Estimates for ideal, clean interfaces

compound  theory  remark  ideal work of separation (W_sep) [J m-2]
monoclinic HfS3(001) covered by stannite Cu2CdGeTe4(001)  ML-r2SCAN+rVV10  -  0.27
Fm-3m Ag(110) on P4/mbm YB4(100)  ML-r2SCAN+rVV10  -  2.33
cubic CuCl(110) covered by orthorhombic SrBi2Ta2O9(100)  ML-r2SCAN+rVV10  -  0.52
SiO2(001) [P41212] covered by cubic Mo3Si(100)  ML-r2SCAN+rVV10  this method failed a lab check: work of separation  2.96
hexagonal AuSn(0001) covered by cubic Nb3Sn(100)  ML-r2SCAN+rVV10  -  3.15
L12 VIr3(111) covered by fcc Pd(110)  ML-r2SCAN+rVV10  -  3.97
β-PbF2(110) covered by cubic LaZn(110)  ML-r2SCAN+rVV10  this method failed a lab check: work of separation  1.94
bcc Ta(100) covered by hexagonal Pt2Ge(10-11)  ML-r2SCAN+rVV10  -  5.4